Rough figures, taken from calculations and perturbed at random.

For reference, the approximate r2SCAN upper bound on the migration barrier (in all three dimensions) for Cr migration by the interstitial mechanism in AlN (P63mc, wurtzite, charge +3, unpaired electrons: 3) is about 2.36 eV.
This section concerns the Ru(10-11) GB with O_i at site 2 and O_Ru at the small-volume site, whose segregation energy per defect in approximate r2SCAN is -2.2 eV.
With exchange and correlation described by approximate HSE06, the metastable transition level above valence band (+2/+1) for a vacancy–S defect pair (V_Ga–S_O) in β-gallium sesquioxide (C2/m) (remark: S_O–v_Ga can rearrange into a lower defect) is 3.27 eV.
For a vacancy–Be defect pair (V_Al–Be_Al) in AlAs (aluminium arsenide) (remark: the host may rearrange around Be_Al–v_Al(0); Be_Al–v_Al can rearrange into a lower defect; v_Al(+1) can rearrange into a lower defect; v_Al can rearrange into a lower defect), we find the approximate HSE06 binding energy (positive if they attract) (Fermi level at the valence band's top) to be about 1.36 eV.
